Machine-learning estimates, not calculations

{"compound": "C2/m Ni3Sn4(001)/P4/nmm LaSF(001) interface", "method": "surrogate r²SCAN+rVV10", "remark": "this method failed a lab check: work of separation", "work of separation [J/m2]": 0.92}
{"compound": "Al(111) on TiAl-ended Ti3AlC(001) (antiperovskite structure)", "method": "surrogate r²SCAN+rVV10", "remark": "this method has passed no lab check, and failed one on pairs that react", "work of separation [J/m2]": 2.44}
{"compound": "Cmcm SrSn(001)/I-42d ZnSnAs2(101) interface", "method": "surrogate r²SCAN+rVV10", "remark": "this method failed a lab check: work of separation", "work of separation [J/m2]": 0.95}
{"compound": "P6422 TaSi2(0001) on Pm-3m ScPd3(110)", "method": "surrogate r²SCAN+rVV10", "work of separation [J/m2]": 4.09}
{"compound": "Fd-3m LiZn(111) on P63/mmc VP(10-10)", "method": "surrogate r²SCAN+rVV10", "work of separation [J/m2]": 1.57}
{"compound": "R-3m MoB2(10-14)/Pm-3m TbMg(100) interface", "method": "surrogate r²SCAN+rVV10", "work of separation [J/m2]": 3.28}
{"compound": "P6_3/mmc La(0001)/R-3m RbPrSe2(0001) interface", "method": "surrogate r²SCAN+rVV10", "remark": "this method failed a lab check: work of separation", "work of separation [J/m2]": 0.4}
{"compound": "Pm-3n V3Si(110) on P4/nmm TaMoN(001)", "method": "surrogate r²SCAN+rVV10", "work of separation [J/m2]": 3.31}
{"compound": "P63/mmc Zr3Al3C5(0001) on Im-3m Mo(110)", "method": "surrogate r²SCAN+rVV10", "work of separation [J/m2]": 3.31}
{"compound": "R-3m PtCoO2(0001)/P-62m Pd2Ge(11-21) interface", "method": "surrogate r²SCAN+rVV10", "work of separation [J/m2]": 4.57}
{"compound": "Pnnm NiSb2(110)/F-43m NiMnSb(110) interface", "method": "surrogate r²SCAN+rVV10", "work of separation [J/m2]": 2}
{"compound": "Fm-3m PtIn2(110)/Pm-3n Nb3Pt(110) interface", "method": "surrogate r²SCAN+rVV10", "work of separation [J/m2]": 3.2}